According to ML-r2SCAN with HSE06's shift, amorphous 63.9In2O3·24.6HfO2·11.5SnO2 (remark: a learned potential made the glass; this method failed a lab check) has a n(633 nm) of 2.104.
At the ML-r2SCAN with HSE06's shift level, amorphous C65Ti19Sr16 oxide (remark: a learned potential made the glass; this method failed a lab check) shows a n(633 nm) of 1.756.
At the ML-r2SCAN with HSE06's shift level, amorphous W33B67 (2.853 g/cc) (remark: a learned potential made the glass; this method failed a lab check) shows a n(633 nm) of 3.16.
At the ML-r2SCAN with HSE06's shift level, amorphous 38.5Ta2O5·46.2PbO·15.4Bi2O3 (remark: a learned potential made the glass; this method failed a lab check) shows a n(633 nm) of 2.211.
According to ML-r2SCAN with HSE06's shift, amorphous 74.6SiO2·15.5CaO·3.6P2O5·6.2WO3 (remark: a learned potential made the glass; this method failed a lab check) has a n(633 nm) of 1.551.
At the ML-r2SCAN with HSE06's shift level, amorphous 61.3In2O3·25.8WO3·12.9SiO2 (remark: a learned potential made the glass; this method failed a lab check) shows a n(633 nm) of 2.042.
According to ML-r2SCAN with HSE06's shift, amorphous 68.2BaO·11.8Nb2O5·14.1SiO2·5.9Al2O3 (remark: a learned potential made the glass; this method failed a lab check) has a n(633 nm) of 1.844.
According to ML-r2SCAN with HSE06's shift, amorphous 81SiO2·11.3La2O3·7.7B2O3 (remark: a learned potential made the glass; this method failed a lab check) has a n(633 nm) of 1.598.
At the ML-r2SCAN with HSE06's shift level, amorphous 68.4GeO2·15PbO·7La2O3·9.6TiO2 (remark: a learned potential made the glass; this method failed a lab check) shows a n(633 nm) of 1.897.
At the ML-r2SCAN with HSE06's shift level, amorphous Zr39Ti34Y15Si12 oxide (remark: a learned potential made the glass; this method failed a lab check) shows a n(633 nm) of 2.139.
At the ML-r2SCAN with HSE06's shift level, amorphous 42.9Ta2O5·30SiO2·27.1TiO2 (remark: a learned potential made the glass; this method failed a lab check) shows a n(633 nm) of 2.010.
At the ML-r2SCAN with HSE06's shift level, amorphous Y18Mg10B13H59 (2.545 g/cc) (remark: a learned potential made the glass; this method failed a lab check) shows a n(633 nm) of 2.67.
According to ML-r2SCAN with HSE06's shift, amorphous La47Sc40Hf13 oxide (remark: a learned potential made the glass; this method failed a lab check) has a n(633 nm) of 2.085.
At the ML-r2SCAN with HSE06's shift level, amorphous Mo26N49H25 (2.405 g/cc) (remark: a learned potential made the glass; this method failed a lab check) shows a n(633 nm) of 2.71.
According to ML-r2SCAN with HSE06's shift, amorphous Ta0.49Ga0.32Si0.19O0.978N0.738 (remark: a learned potential made the glass; this method failed a lab check) has a n(633 nm) of 2.219.
According to ML-r2SCAN with HSE06's shift, amorphous 31.6Ta2O5·27.6TiO2·26.3GeO2·14.5BaO (remark: a learned potential made the glass; this method failed a lab check) has a n(633 nm) of 2.026.